Estimated by a model fitted to DFT

At the ML-r2SCAN+rVV10 level, P63mc BeO(10-10) on R-3m NaErS2(0001) shows an ideal work of separation of 0.4 J/m2.
At the ML-r2SCAN+rVV10 level, Fm-3m TiC(100) on I4/mmm PbF4(001) (remark: this method failed a lab check: work of separation) shows an ideal work of separation of 1.6 J/m2.
According to ML-r2SCAN+rVV10, the Al(111)/Si-terminated La2SiO5(010) interface (remark: this method failed a lab check: a work of adhesion's change between two substrates) has an ideal work of separation of 1 J/m2.
At the ML-r2SCAN+rVV10 level, LuPd(111) (Pm-3m) on a Re(0001) (P63/mmc) substrate shows an ideal work of separation of 3.3 J/m2.